Estimated by a model fitted to DFT

| Crystal | Functional | Work of separation [J/m²] |
|---|---|---|
| P63mc CdS(11-20) on Fm-3m Na2Se(110) | surrogate r2SCAN+rVV10 | 0.46 |